ML estimates for possibly hypothetical materials.

ML-r2SCAN+rVV10 run on Ba7 Bi8 F8 Sr1 Te16 (P-1, no. 2), for T = 300 K finished: isotopically pure κph = 0.89 W/m·K